Machine-learning estimates, not calculations

Compound	Space group	System	Functional	Binding energy (positive if they attract) (Al_Hf(-1) + Mn_Hf(+1) → Al_Hf–Mn_Hf(0)) [eV]
monoclinic HfO2	P21/c	complex of Al on the Hf sublattice and one Mn atom in place of a host Hf atom at nearest-neighbour separation	ML-estimated HSE06	0.64